Read every value below as a machine-learned estimate of what the stated method would give, not as a calculation or measurement. Some random noise has been added.

The short answer is that the ML-estimated HSE06 hybrid DFT complex binding energy (neutral defects, positive if bound) for interstitial vanadium neighboring interstitial iron in zinc-blende Si0.5Ge0.5 (alloy with ordered site occupancy) is 1.4 eV.
For a substitutional As dopant complexed with a substitutional Cr dopant in Si, the ML-estimated HSE06 hybrid DFT pairing energy (energy released on pairing) for neutral pair from neutral constituents is 1.64 eV.
Estimated total binding energy for a monovacancy with three P and one As substituted in its first shell in silicon (remark: all defects neutral) (ML-estimated HSE06 hybrid DFT): 7.3 eV.
Evaluating the binding energy (positive if they attract) (between neutral defects) for the (Co_i + Zn_i) complex in zinc blende Si0.5Ge0.5 (atomically ordered alloy) with ML-estimated HSE06 hybrid DFT gives 0.70 eV.
If you need the total neutral-cluster binding energy for a monovacancy with two B and one Zn substituted in its first shell in Ge, ML-estimated HSE06 hybrid DFT gives 0.9 eV.
Applied to the (S_Si–Co_Si) defect complex in zinc-blende SiGe (modeled as an ordered alloy), ML-estimated HSE06 hybrid DFT gives the binding energy Eb (neutral defects, positive means attraction) as about 1.5 eV.
The ML-estimated HSE06 hybrid DFT prediction for the Eb (neutral pair from neutral constituents, > 0 is attractive) of substitutional rhenium adjacent to vanadium at an interstitial site in elemental silicon-I is 2.3 eV.
Density functional theory with ML-estimated HSE06 hybrid DFT puts the total binding energy (neutral cluster relative to all its separate neutral parts, positive if bound) for a vacant site bordered by one Be and two As in substitutional positions in diamond-cubic Ge (Fd-3m) at about 3.9 eV.
The entry for substitutional B next to substitutional Ni (BSi–NiSi) in diamond cubic Si (Fd-3m) records the ML-estimated HSE06 hybrid DFT binding energy (positive if they attract) (between neutral defects) as about -0.21 eV.
If ML-estimated HSE06 hybrid DFT is used for a defect pair of iron at a substitutional site and silver at a substitutional site in diamond-cubic germanium, the resulting binding energy Eb (isolated defects minus complex) for neutral defects is 0.4 eV.
The E$_{bind}$ (> 0 is attractive) for neutral defects that ML-estimated HSE06 hybrid DFT assigns to the ($\mathrm{Ni_{Si}}$–$\mathrm{C_{Si}}$) defect complex in Si is 0.3 eV.
